These notes report only estimates from a machine-learned model of what the named methods would give, not calculations or measurements. Some random noise has been added.

The entry for an extra H atom between lattice sites next to vanadium on the Si sublattice in SiO2 records the ML-HSE06 binding energy (neutral pair relative to its separate neutral parts, positive if bound) as 1.4 eV.
In the ML-r2SCAN description of Re(0001) on TiC(110) (rock salt structure) with S at an areal density of 5.3 nm^-2 between them (remark: not checked against measurements), the relaxed work of adhesion is about 1.9 J/m².
Method: ML-r2SCAN; property: relaxed separation work; structure: the NiAl(110)/Si-ended CoSi(111) (FeSi structure) boundary decorated with 1.4e15 H atoms per square centimetre (remark: not checked against measurements); value: 1.10 J/m².
Estimated work of adhesion (energy per area to part the interface into relaxed surfaces, leaving the impurity where the energy is lower) for the Au(111)/C40-type NbSi2(11-21) boundary decorated with 0.31 ML of F (remark: this method has passed no lab check, and failed one on pairs that react) (ML-r2SCAN+rVV10): 1.4 J/m2.
For reference, the ML-HSE06 binding energy (energy released when two neutral defects form a neutral pair) for an extra Cu atom between lattice sites immediately neighbouring a single C atom replacing Ti in anatase TiO2 is 1.4 eV.
Checked the ML-HSE06 binding energy (drop in energy from two distant neutral defects to one neutral pair) for a single Sn atom replacing Si next to the Cd-on-Si substitution in SiGe, ordered as zinc blende (the real alloy is random) and got about 0.5 eV.
The interfacial dopant segregation energy for the Ga_Ge substitutional defect at the buried interface of Ni2Si-covered Ge(001) (remark: an idealized interface), according to ML-r2SCAN, is -0.38 eV.
When rutile GeO2 with one Ga atom in place of a host Ge atom sitting right next to B at an interstitial site is treated with ML-HSE06, the pair binding energy (energy of the isolated neutral defects minus that of the neutral pair) is 3.74 eV.
In this work, the separation energy per unit area (after relaxation, impurity kept on the side that minimizes the energy) for a layer of TiN(001) on a substrate of anti-CdI2-type Ta2C(01-11) with H at 2.9 atoms per nm² sandwiched between them (remark: not checked against measurements) at the ML-r2SCAN level is 1.67 J/m2.
Result for Pd substituting for Si as a nearest neighbour of Zn at an interstitial site in silicon, ML-HSE06 level, defect-pair binding energy (all species neutral, positive for attraction): 2.0 eV.
With the ML-HSE06 functional, the complex binding energy (sum of the two neutral formation energies minus that of the neutral pair) for the first-neighbour pair formed by one P atom in place of a host O atom and the Li_i defect in GeO2 (P42/mnm) works out to 2.0 eV.
With exchange and correlation described by ML-HSE06, the defect-pair binding energy (all species neutral, positive for attraction) for a complex of S at a site normally held by Si and Ca on the Ge sublattice at nearest-neighbour separation in SiGe, ordered as zinc blende (the real alloy is random) is 2.9 eV.
This section concerns a substitutional Mg atom at the interface of Si(001) with an overlayer of Pd2As (remark: an idealized interface), whose interfacial dopant segregation energy in ML-r2SCAN is -3.2 eV.
The ML-r2SCAN+rVV10 functional places the relaxed separation work for the Os(0001)/β-gallia-type Ga2O3(100) boundary decorated with 11.4 H atoms per square nanometre (remark: this method failed a lab check: a work of adhesion's change between two substrates) at 0.65 J/m².
System: Sb on the O sublattice and Mo occupying one Zr site side by side in monoclinic ZrO2; functional: ML-HSE06; binding energy (separated minus paired, all defects neutral): 1.4 eV.
Here the binding energy (energy released when two neutral defects form a neutral pair) for a single Sb atom replacing Te paired with one S atom in place of a host Te atom at nearest-neighbour distance in zinc-blende CdTe is given by ML-HSE06 as 0.0 eV.
